At the ML-r2SCAN+rVV10 level, 1L BiOBr contacted by Au(100) shows an energy per unit area to separate the interface into unrelaxed slabs of 0.41 J m⁻².

At the ML-HSE06 level, MgS<sub>3</sub> (Pc, #7) shows an estimated band gap of 2.46 eV.

At the ML model of a dielectric-dependent hybrid with spin–orbit coupling level, K0.5Ag0.5NbO3/CaHf0.5Sn0.5O3 on BaTiO3(001) (remark: this method failed a lab check) shows a hole barrier from the first layer into the second layer of 1.01 eV.

At the ML model of a dielectric-dependent hybrid with spin–orbit coupling level, the CaSn<sub>0.25</sub>Ti<sub>0.75</sub>O<sub>3</sub>–NaTaO<sub>3</sub> heterointerface on a (001) LaAl<sub>0.5</sub>Ga<sub>0.5</sub>O<sub>3</sub> substrate (remark: this method failed a lab check) shows a hole barrier from the first layer into the second layer of 0.27 eV.

At the ML-r2SCAN level, the (0001) surface of Ga2BAs3O12 (P63/m) shows an ionization potential (IP) of 7.40 eV.

At the ML model of a dielectric-dependent hybrid with spin–orbit coupling level, the LaGa<sub>0.75</sub>Lu<sub>0.25</sub>O<sub>3</sub>–BaZr<sub>0.5</sub>Sn<sub>0.5</sub>O<sub>3</sub> heterointerface on a (001) CaHf<sub>0.75</sub>Ge<sub>0.25</sub>O<sub>3</sub> substrate (remark: this method failed a lab check) shows an electron barrier from the first layer into the second layer of -0.10 eV.

According to ML-r2SCAN+rVV10, a BeO(11-20)/HfSe<sub>2</sub>(0001) junction (remark: this method failed a lab check) has a work of interfacial separation of 0.30 J m⁻².

According to ML-r2SCAN, a (0001)-oriented surface of TaMo<sub>2</sub>Fe<sub>9</sub> (R-3m, #166) has an electron work function of 4.35 eV.

At the ML-HSE06 level, a (103)-oriented surface of Zr<sub>7</sub>Ti<sub>7</sub>Cu<sub>4</sub>O<sub>32</sub> (I4mm, #107) (from the bulk band edges) shows an ionization potential (IP) of 7.44 eV.

According to ML-r2SCAN, the (110) surface of Ba24Mg11CaO36 (Pmm2) has a surface energy per unit area of 0.69 J m⁻².

At the ML-r2SCAN level, SrAg2GeSe2S2 (C2) shows a high-frequency relative permittivity of 6.71.

At the ML-r2SCAN level, largely disordered Pt3Hf on amorphous HfSiO4 with 7 O/nm² between them (remark: a learned potential made the glass) shows a work per unit area to separate the interface without relaxation of 2.52 J m⁻².

According to ML-r2SCAN+rVV10, Cr(110) on a TiO2-terminated BaTiO<sub>3</sub>(001) substrate (remark: this method failed a lab check) has a work of separation (WoS) of 2.31 J m⁻².

At the ML-r2SCAN level, In<sub>4</sub>C (P2<sub>1</sub>/m, #11) shows an estimated band gap of 0.00 eV.

At the ML-r2SCAN level, the crystalline Nb<sub>3</sub>WC<sub>4</sub>/a-Al<sub>2</sub>O<sub>3</sub> interface, with 4.5 O/nm² at the interface (remark: a learned potential made the glass) shows a work per unit area to separate the interface without relaxation of 2.15 J m⁻².

At the ML-r2SCAN level, a neutral Ga vacancy (VGa) in AlGaTeO<sub>6</sub> (P312, #149) (gallium chemical potential at its upper limit) shows a ΔE<sub>f</sub> of 10.66 eV.